a film of P4_132 Ta3Al2C(110) on Fm-3m Ba2MgWO6(110) was studied in ML-r²SCAN+rVV10 (remark: this method failed a lab check), where its work per unit area to separate the interface into two free surfaces equals 1.91 J/m^2.
Li4Fe3Sn(PO4)4 [Pm] was studied in ML-r²SCAN+U (remark: without LO-TO splitting), where its highest phonon wavenumber at q = 0 (without LO–TO splitting) equals 1144 cm⁻¹.
a GaAsP (P fraction 0.375)/MgSe heterostructure grown on GaAs(001) was studied in ML-HSE06 + SOC (remark: this method failed a lab check), where its valence band offset of GaAs0.625P0.375 with respect to MgSe equals 1.67 eV.
YSc12Ni8P3 [P6mm] was studied in ML-r2SCAN, where its modulus of rigidity equals 46.9 GPa.
Within ML-r2SCAN, Y3Rh8Cu [R3m] is found to have a predicted bandgap of 0.00 eV.
Al(SeH)Se [Pm] was studied in ML-HSE06, on the structure from r²SCAN+rVV10, where its electronic contribution to the dielectric constant equals 4.48.
Within ML-r2SCAN, MnCo14As [P4/mmm] is found to have a predicted bandgap of 0.00 eV.
Within ML-r²SCAN+rVV10, Ba8Ni2PdRh3 [Cmmm] is found to have a modulus of rigidity of 10.2 GPa.
a film of Fm-3m PbTe(100) on Cmcm Ta3N5(001) was studied in ML-r²SCAN+rVV10 (remark: this method failed a lab check), where its work per unit area to separate the interface into two free surfaces equals 0.75 J/m^2.
non-crystalline La23.2Nb9.2Ta2.8O64.8 was studied in ML-r²SCAN+rVV10 (remark: a learned potential made the glass), where its E equals 81 GPa.
Within ML-r2SCAN, Mg6V5Cu4Pd3 [I4/mmm] is found to have a bulk modulus B0 of 97 GPa.
Within ML-PBEsol, Fe2CoPt4Cu [P4/mmm] is found to have an electron-phonon resistivity at 300 K of 5.2 μΩ·cm.